Zr4WMo7O32 [P1] / ML-HSE06 / estimated electronic band gap 4.29 eV
Li15VFe2Sb3 [P-6m2] / ML-r²SCAN / plasma frequency ωp 1.83 eV
BaAg2SiS4 [I-42m], (110) surface / ML-r2SCAN+rVV10 / ionization potential (IP) 4.49 eV
MnPd [Pm-3m] / ML-r²SCAN / modulus of rigidity (G) 60 GPa
SnTi2PbO6 [P4/mmm, #123] / ML-r²SCAN / high-frequency dielectric constant ε∞ (r2SCAN) 7.39
In3Y2GdO9 [P6_3cm, #185] / ML-r2SCANh / E_form -2.86 eV per atom
melt-quenched amorphous SiPAlON (18 at.% Si, 13.1 at.% P, 6.4 at.% Al, 31.3 at.% O and 31.3 at.% N) / ML-r2SCAN+rVV10 (remark: a learned potential made the glass) / Young modulus 152 GPa
a-HfO2/Zr3Pt interface, interfacial oxygen 2 nm⁻² / ML-r²SCAN (remark: a learned potential made the glass) / unrelaxed W_sep 3.79 J/m2
YNi/CdS(10-10) Schottky contact / ML-r2SCAN with HSE06 band edges (remark: this method failed a lab check) / n-type barrier height -0.13 eV
OSe [P1, #1] / ML-r2SCAN+rVV10 (remark: without LO-TO splitting) / ω_max(Γ) 783 cm-1
Ag22Cu8TiTa8MoTe40 [P-4] / ML-r²SCAN / static dielectric constant ε0 8.6
Zr2HfN4 [Pnma, #62], temperature: 300 / ML-r²SCAN / directionally averaged lattice thermal conductivity κl at 300 K for a monoisotopic composition (Peierls–Boltzmann equation, r2SCAN) 6.1 W/(m·K)
B3As2P [Cmc2_1, #36], hydrogen in an interstitial position (H_i) / an ML model of the study of a defect (r2SCAN, against HSE06's band edges) (remark: further charges may be stable) / defect formation energy at mid-gap under the most favorable growth conditions 2.87 eV
Cr2Ti4Si5 [Ibam, #72] / ML-r2SCAN, quasi-harmonic to first order / αV/3 at 300 K (r2SCAN) 9.0 ppm/°C
ScRu4Sn3 [I4/mmm] / ML-r2SCAN+rVV10 / E_form -0.40 eV per atom
(10-11)-oriented In3Rh2 surface [P-3m1, #164] / ML-r²SCAN / E_vac − EF 4.24 eV
melt-quenched amorphous ScZnSiON (16.3 at.% Sc, 14.2 at.% Zn, 12.5 at.% Si, 43.9 at.% O and 13.1 at.% N) / ML-r²SCAN (remark: a learned potential made the glass) / static dielectric constant ε0 14.0
Au4Rh4Zn3TaBa6 [R-3m, #166] / ML-r²SCAN / estimated electronic band gap 0.00 eV
monolayer MoSSe (Se side down) on Y(0001) / ML-r2SCAN+rVV10 / unrelaxed work of adhesion 1.71 J/m2
GaInSb2 [P-4m2] / ML-r2SCAN+rVV10 / orientation-averaged linear expansion coefficient α(300 K) 6.1 ppm/°C
Ga2O3 [R-3c], Er on Ga's site, in the growth that favours it most / ML-r2SCAN with HSE06 band edges (remark: further charges may be stable) / formation energy (EF = Eg/2) 1.52 eV
rutile-structured RuO2(101) with a Pt3Sn(111) overlayer / ML-r2SCAN+rVV10 (remark: this method failed a lab check) / ideal work of separation 1.76 J/m2
FeCo2Ga/InGaAs2(001) Schottky contact / ML-r2SCAN with HSE06 band edges (remark: this method failed a lab check) / n-type barrier height -0.07 eV
Ni3Ga6CdSe13 [Cmc2_1, #36] / ML-r2SCAN and PBEsol+U / ε∞ 8.9